Estimated by a model fitted to DFT

1. CuAu-type NbIr(100)/tetragonal Y₂BiO₂(101): ML-estimated r2SCAN+rVV10 work of separation 2.26 J m-2
2. rhombohedral B₁₃C₂(01-12)/HfO₂(011) [Pbca]: ML-estimated r2SCAN+rVV10 (remark: this method failed a lab check: work of separation) work of separation 3.04 J m-2
3. hexagonal Hf(0001)/MgCu2-type HfMo₂(100): ML-estimated r2SCAN+rVV10 work of separation 4.37 J m-2
4. hexagonal Ho(10-10)/orthorhombic Pt₃Ge₂(100): ML-estimated r2SCAN+rVV10 work of separation 4.18 J m-2
5. MgCu2-type ZrW₂(110)/tetragonal CuAlS₂(110): ML-estimated r2SCAN+rVV10 (remark: this method failed a lab check: work of separation) work of separation 2.78 J m-2
6. hexagonal Hf(10-10)/cementite-type Cr₃C(001): ML-estimated r2SCAN+rVV10 work of separation 5.54 J m-2
7. rhombohedral AgScO₂(0001)/tetragonal SrCu₂O₂(100): ML-estimated r2SCAN+rVV10 work of separation 1.65 J m-2
8. Immm Nb3B4(001) on P63/mmc Tm(0001): ML-estimated r2SCAN+rVV10 work of separation 3.64 J m-2
9. P42/mnm V8N(100) on Pa-3 PtAs2(110): ML-estimated r2SCAN+rVV10 (remark: this method failed a lab check: work of separation) work of separation 4.12 J m-2
10. tetragonal Ta₂B(101)/hexagonal MoSe₂(0001): ML-estimated r2SCAN+rVV10 (remark: this method failed a lab check: work of separation) work of separation 1.41 J m-2
11. hexagonal Dy(10-10)/rhombohedral RbSmSe₂(10-14): ML-estimated r2SCAN+rVV10 (remark: this method failed a lab check: work of separation) work of separation 1.14 J m-2
12. cubic LaPd₃(100)/hexagonal MoC(10-10): ML-estimated r2SCAN+rVV10 work of separation 4.03 J m-2
13. face-centered cubic Al(111)/orthorhombic ZrSi(001): ML-estimated r2SCAN+rVV10 work of separation 2.41 J m-2
14. CaF2-type NiSi₂(110)/tetragonal MgH₂(110): ML-estimated r2SCAN+rVV10 (remark: this method failed a lab check: work of separation) work of separation 0.78 J m-2
15. P63/mmc Pt2Si3(10-10) on Pm-3m CuAu3(100): ML-estimated r2SCAN+rVV10 work of separation 2.55 J m-2
16. cubic LaH₂(111)/hexagonal Ta₂GaC(0001): ML-estimated r2SCAN+rVV10 work of separation 2.43 J m-2
17. Fm-3m Fe3Si(110) on Im-3m Nb(110): ML-estimated r2SCAN+rVV10 work of separation 4.5 J m-2
18. cubic NbO(100)/tetragonal FePt(001): ML-estimated r2SCAN+rVV10 work of separation 4.74 J m-2
19. monoclinic Ni₃Sn₄(100)/hexagonal Zr(10-11): ML-estimated r2SCAN+rVV10 work of separation 3.46 J m-2
20. hexagonal Na₃Sb(10-10)/rhombohedral InSe(0001): ML-estimated r2SCAN+rVV10 work of separation 0.27 J m-2
21. P63/mmc Lu(10-10) on P42/mnm IrO2(101): ML-estimated r2SCAN+rVV10 work of separation 6.13 J m-2
22. tetragonal WB(001)/cubic InAs(100): ML-estimated r2SCAN+rVV10 (remark: this method failed a lab check: work of separation) work of separation 2.06 J m-2
23. hexagonal Ti(0001)/cubic ZrO₂(110): ML-estimated r2SCAN+rVV10 (remark: this method failed a lab check: work of separation) work of separation 2.78 J m-2
24. HfSi(111)/Nb(110) interface: ML-estimated r2SCAN+rVV10 (remark: this method has passed no lab check, and failed one on pairs that react) work of separation 3.65 J m-2